compound; symmetry; case; theory; remark; charge-state transition level (0/-) referenced to the VBM [eV]
Rh2O3(II)-type Ga2O3; -; In incorporated on the Ga sublattice; ML-r2SCAN with HSE06 band edges; further charges may be stable; 4.88
Hf3Y4O12; No. 2; Mg incorporated on the Y sublattice; ML-r2SCAN with HSE06 band edges; further charges may be stable; 1.31
ordered AgGaTe1.5Se0.5; No. 5; Co incorporated on the Ga sublattice; ML-r2SCAN+rVV10 with HSE06 band edges; further charges may be stable; 0.22
P-MoCu2S4; -; N incorporated on the S sublattice; ML-HSE06; further charges may be stable; 0.83
Cd5Te4Se; P3m1; Br on Se's site; ML-r2SCAN+rVV10 with HSE06 band edges; further charges may be stable; 1.40
ordered Ga0.75Al0.25As; No. 215; Si incorporated on the Al sublattice; ML-HSE06; further charges may be stable; 1.85
CsPOS2; No. 71; S vacancy; ML-HSE06; further charges may be stable; 3.70
CdSiSb2; No. 122; Li incorporated on the Cd sublattice; ML-HSE06; further charges may be stable; 0.01
tetragonal MgBa2Si2O7; -; Li incorporated on the Mg sublattice; ML-DD-RSH-CAM; further charges may be stable; 2.76
GeSe; No. 187; N incorporated on the Se sublattice; ML-r2SCAN+rVV10 with HSE06 band edges; further charges may be stable; 0.05
CaZn2As2; P-3m1; C on As's site; ML-r2SCAN with HSE06 band edges; further charges may be stable; 0.00
ordered In0.5Al0.5As; No. 122; Ti incorporated on the Al sublattice; ML-r2SCAN+rVV10 with HSE06 band edges; further charges may be stable; 1.51
ZrZnBi2O6; No. 146; Ni incorporated on the Zn sublattice; ML-HSE06; further charges may be stable; 3.38
RhAs2; No. 14; Sn incorporated on the As sublattice; ML-HSE06; further charges may be stable; 0.00
BaK2P4O12; No. 82; K-on-Ba antisite; ML-DD-RSH-CAM; further charges may be stable; 2.89
ordered Ge0.5Si0.5S2; No. 82; N incorporated on the Ge sublattice; ML-HSE06; further charges may be stable; 1.90
Y3O4F; Cmcm; I on O's site; ML-HSE06; further charges may be stable; 5.26
ZnSrAsF; No. 129; C incorporated on the As sublattice; ML-DD-RSH-CAM; further charges may be stable; 0.64
MgBi4Te7; No. 166; Sb incorporated on the Te sublattice; ML-HSE06; further charges may be stable; 0.00
HgCu2SiTe2S2; No. 5; N incorporated on the Te sublattice; ML-r2SCAN with HSE06 band edges; further charges may be stable; 0.02
Sb2Te2Se; No. 166; S incorporated on the Se sublattice; ML-r2SCAN+rVV10 with HSE06 band edges; further charges may be stable; 0.60
NbGaO4; No. 12; C incorporated on the O sublattice; ML-r2SCAN with HSE06 band edges; further charges may be stable; 3.04
Ga2S3; Imm2; Zn on Ga's site; ML-r2SCAN with HSE06 band edges; further charges may be stable; 0.74
MoSe2; No. 194; Ni incorporated on the Se sublattice; ML-r2SCAN+rVV10 with HSE06 band edges; further charges may be stable; 0.69
TiPbO3; No. 87; Ga incorporated on the Ti sublattice; ML-r2SCAN with HSE06 band edges; further charges may be stable; 0.69
Si2Te3Pb5S6; No. 1; N incorporated on the Te sublattice; ML-HSE06; further charges may be stable; 0.06
Sb2Te2S; R-3m; C on S's site; ML-r2SCAN+rVV10 with HSE06 band edges; further charges may be stable; 0.06
Au3Dy3Sb4; No. 220; Au vacancy; ML-r2SCAN with HSE06 band edges; "further charges may be stable; 4f levels left out"; 0.00
Ag2CdZn3Ga2S8; P1; Li on Cd's site; ML-r2SCAN with HSE06 band edges; further charges may be stable; 0.25
Hf3GeO8; No. 215; Cr incorporated on the Hf sublattice; ML-HSE06; further charges may be stable; 1.84
ZnP2; No. 98; S incorporated on the P sublattice; ML-r2SCAN with HSE06 band edges; further charges may be stable; 1.45
CdCsBr3; No. 194; Se incorporated on the Br sublattice; ML-r2SCAN+rVV10 with HSE06 band edges; further charges may be stable; 1.72